Within ML-r2SCAN meta-GGA, La2PdNiMn4 (space group Amm2) is found to have a ρ_calc of 7.0 g/cm^3.
In4Pt3 (space group R-3m) was studied in ML-r2SCAN meta-GGA, where its ρ_calc equals 12 g/cm^3.
BaHgSi (space group F-43m) was studied in ML-r2SCAN meta-GGA, where its ρ_calc equals 6.8 g/cm^3.
CaZr6Ga7Pt2 (space group Immm) was studied in ML-r2SCAN meta-GGA, where its ρ_calc equals 8.1 g/cm^3.